Approximate values from a learned model (not calculations):

[ML-r2SCAN meta-GGA] aluminum-zirconium glass (54 at.% Al and 46 at.% Zr) (remark: a learned potential made the glass): dens. = 4.91 g/cc